Machine-learning estimates for materials that may not exist (not first-principles results):

ML-r²SCAN run on rhombohedral Mg3Au4 (space group R-3) finished: formation energy E_f calculated with spin–orbit coupling (SOC) = -0.5 eV/atom
ML-r2SCAN+rVV10 run on Al2Po5 (space group C2/m) finished: formation energy E_f calculated with spin–orbit coupling (SOC) = -0.1 eV/atom
ML-r2SCAN+rVV10 run on orthorhombic KAcHgTe3 (space group Cmcm) finished: formation energy E_f calculated with spin–orbit coupling (SOC) = -1.2 eV/atom
ML-r²SCAN run on Mn3PtGa4 (space group Pmmm) finished: formation energy E_f calculated with spin–orbit coupling (SOC) = -0.3 eV/atom
ML-r²SCAN run on tetragonal Rh8Ga (space group I4/mmm) finished: formation energy E_f calculated with spin–orbit coupling (SOC) = -0.1 eV/atom
ML-r²SCAN run on monoclinic Bi6WO12 (space group P2/c) finished: formation energy E_f calculated with spin–orbit coupling (SOC) = -1.4 eV/atom
ML-r²SCAN run on tetragonal Ti6Nb2Ga3Si2Ir (space group P4/nmm) finished: formation energy E_f calculated with spin–orbit coupling (SOC) = -0.6 eV/atom
ML-r²SCAN run on orthorhombic Hf4AgLa (space group Cmmm) finished: formation energy E_f calculated with spin–orbit coupling (SOC) = 0.0 eV/atom